ML estimates.

When amorphous Sb78Mg22 oxynitride with 50% N is calculated with ML-r²SCAN+rVV10 (remark: a learned potential made the glass), the formation energy is -1.0 eV atom⁻¹. When B9Ni61P30 glass is calculated with ML-r²SCAN (remark: a learned potential made the glass), the formation energy is -0.3 eV atom⁻¹. When Ge37In10Se19Te34 glass is calculated with ML-r²SCAN+rVV10 (remark: a learned potential made the glass), the formation energy is -0.1 eV atom⁻¹. When Al0.39Sc0.34Hf0.27OxNy glass (N/(N+O) = 0.39) is calculated with ML-r²SCAN+rVV10 (remark: a learned potential made the glass), the formation energy is -2.8 eV atom⁻¹.